Pt₂PdGa [P4/mmm, tetragonal] by ML-r2SCAN → bulk/shear modulus ratio 3.17
TbLaO₄ [I4₁/amd, tetragonal] by ML-r2SCAN+U+rVV10 → highest phonon frequency ω_max 772 cm^-1